Estimates for ideal, clean interfaces

1. P41212 Ti5Si4(001) on P63mc CdS(10-10): ML-predicted r²SCAN+rVV10 (remark: this method failed a lab check: work of separation) work of separation W_sep 1.82 J m⁻²
2. film of YN(100) [Fm-3m] on BaH2(011) [Pnma]: ML-predicted r²SCAN+rVV10 work of separation W_sep 0.74 J m⁻²
3. film of YB4(100) [P4/mbm] on BaCu2Se2(101) [Pnma]: ML-predicted r²SCAN+rVV10 (remark: this method failed a lab check: work of separation) work of separation W_sep 2.26 J m⁻²
4. film of Cu(100) [Fm-3m] on Mg3Nb6O11(11-20) [P-3m1]: ML-predicted r²SCAN+rVV10 (remark: this method failed a lab check: work of separation) work of separation W_sep 1.55 J m⁻²
5. film of Ir2P(110) [Fm-3m] on ZrS(001) [P4/nmm]: ML-predicted r²SCAN+rVV10 work of separation W_sep 1.77 J m⁻²
6. Fm-3m HfN(100) on R-3m Sr3P2O8(0001): ML-predicted r²SCAN+rVV10 (remark: this method failed a lab check: work of separation) work of separation W_sep 0.95 J m⁻²
7. film of NbPd3(101) [I4/mmm] on Fe3Al2Si4(001) [Cmcm]: ML-predicted r²SCAN+rVV10 work of separation W_sep 5.07 J m⁻²
8. film of HfRu(110) [Pm-3m] on BAs(100) [F-43m]: ML-predicted r²SCAN+rVV10 (remark: this method failed a lab check: work of separation) work of separation W_sep 3.19 J m⁻²
9. P42/mnm SnO2(100) on I41/amd ScVO4(101): ML-predicted r²SCAN+rVV10 work of separation W_sep 0.78 J m⁻²
10. Al(001)/YB-terminated YB2(11−21): ML-predicted r²SCAN+rVV10 (remark: this method has passed no lab check, and failed one on pairs that react) work of separation W_sep 2.51 J m⁻²
11. film of BaF2(111) [Fm-3m] on AgCoO2(0001) [P6_3/mmc]: ML-predicted r²SCAN+rVV10 work of separation W_sep 0.46 J m⁻²
12. La(001)/MgCO3(10−14): ML-predicted r²SCAN+rVV10 (remark: this method failed a lab check: a work of adhesion's change between two substrates) work of separation W_sep 0.61 J m⁻²
13. film of Cd(10-11) [P6_3/mmc] on InN(11-20) [P6_3mc]: ML-predicted r²SCAN+rVV10 (remark: this method failed a lab check: work of separation) work of separation W_sep 1.5 J m⁻²
14. Mg(0001)/polar orthorhombic hafnia-structured HfO2(110): ML-predicted r²SCAN+rVV10 (remark: this method failed a lab check: a work of adhesion's change between two substrates) work of separation W_sep 1.18 J m⁻²
15. Fm-3m HfO2(110) on Fm-3m SnTe(110): ML-predicted r²SCAN+rVV10 work of separation W_sep 0.69 J m⁻²
16. P4/mmm NbIr(110) on Fm-3m RaF2(111): ML-predicted r²SCAN+rVV10 (remark: this method failed a lab check: work of separation) work of separation W_sep 1.16 J m⁻²
17. Sn(100) on Mo2C(111) (ζ-Fe2N structure): ML-predicted r²SCAN+rVV10 (remark: this method has passed no lab check, and failed one on pairs that react) work of separation W_sep 2.55 J m⁻²
18. film of NiB(111) [Cmcm] on Co2MnSi(110) [Fm-3m]: ML-predicted r²SCAN+rVV10 work of separation W_sep 3.83 J m⁻²
19. R-3c Al2O3(01-12) on I41/amd TiO2(101): ML-predicted r²SCAN+rVV10 work of separation W_sep 1.16 J m⁻²
20. film of NiSi3P4(102) [I-42m] on GaAsO4(01-12) [P3_121]: ML-predicted r²SCAN+rVV10 work of separation W_sep 1.34 J m⁻²
21. Ir(111)/Ni2B(112): ML-predicted r²SCAN+rVV10 (remark: this method has passed no lab check, and failed one on pairs that react) work of separation W_sep 4.54 J m⁻²
22. film of HfB12(110) [Fm-3m] on Lu(10-10) [P6_3/mmc]: ML-predicted r²SCAN+rVV10 work of separation W_sep 5.42 J m⁻²
23. film of Nb3Si2(110) [P4/mbm] on BaGeF6(01-12) [R-3m]: ML-predicted r²SCAN+rVV10 (remark: this method failed a lab check: work of separation) work of separation W_sep 1.33 J m⁻²
24. Pm-3m HoHg(110) on Pnma BaI2(001): ML-predicted r²SCAN+rVV10 (remark: this method failed a lab check: work of separation) work of separation W_sep 0.78 J m⁻²
25. film of Al(100) [Fm-3m] on Sc2C(0001) [P-3m1]: ML-predicted r²SCAN+rVV10 work of separation W_sep 2.87 J m⁻²
26. P-6m2 MoP(10-11) on R-3 Y6WO12(10-11): ML-predicted r²SCAN+rVV10 (remark: this method failed a lab check: work of separation) work of separation W_sep 1.9 J m⁻²
27. Ce(111)/NbC(110): ML-predicted r²SCAN+rVV10 (remark: this method has passed no lab check, and failed one on pairs that react) work of separation W_sep 4.13 J m⁻²
28. film of Pd(100) [Fm-3m] on CaPdF6(11-20) [R-3]: ML-predicted r²SCAN+rVV10 (remark: this method failed a lab check: work of separation) work of separation W_sep 1.18 J m⁻²
29. film of Ni3Se2(10-11) [R32] on SnTe(100) [Fm-3m]: ML-predicted r²SCAN+rVV10 (remark: this method failed a lab check: work of separation) work of separation W_sep 0.57 J m⁻²
30. film of Ta5Si3(110) [I4/mcm] on PbSe(110) [Fm-3m]: ML-predicted r²SCAN+rVV10 (remark: this method failed a lab check: work of separation) work of separation W_sep 2.36 J m⁻²
31. Pnnm CaCl2(100) on P63/mmc LaSeF(10-10): ML-predicted r²SCAN+rVV10 work of separation W_sep 0.44 J m⁻²
32. film of HfC(100) [Fm-3m] on MoP2(010) [Cmc2_1]: ML-predicted r²SCAN+rVV10 work of separation W_sep 1.8 J m⁻²